1. Ta(110) on WB(110) (α-MoB structure): ML-r2SCAN+rVV10 (remark: this method failed a lab check) work of separation 4.91 J/m²
2. Ru(0001) coating on Mo<sub>2</sub>B(101): ML-r2SCAN+rVV10 (remark: this method failed a lab check) work of separation 5.21 J/m²
3. Ir(111) on VB(111) (CrB structure): ML-r2SCAN+rVV10 (remark: this method failed a lab check) work of separation 5.33 J/m²
4. La(001) coating on LaOBr(001): ML-r2SCAN+rVV10 (remark: this method failed a lab check) work of separation 0.56 J/m²